Estimated by a model fitted to DFT

The indium-arsenic pair (In_Ga–As_Ga) in monoclinic gallium oxide was studied in estimated DFT-HSE06, where its binding energy (positive if they attract) (between neutral defects) equals 0.05 eV. The platinum-gallium pair (Pt_C–Ga_C) in 4H-silicon carbide (P6_3mc) was studied in ML-DFT-HSE06, where its binding energy (positive if they attract) (Ga_C(-1) + Pt_C(+1) → Ga_C–Pt_C(0)) equals 0.95 eV. Within surrogate DFT-HSE06, a vanadium interstitial defect next to nitrogen-site sulfur in 2H-aluminum nitride is found to have a binding energy (positive if they attract) (between neutral defects) of 1.06 eV. Within ML-estimated DFT-HSE06, the tellurium-chlorine pair (Te_O–Cl_O) in monoclinic zirconia is found to have a binding energy (positive if they attract) (Cl_O(+1) + Te_O(+2) → Cl_O–Te_O(+3)) of 0.43 eV.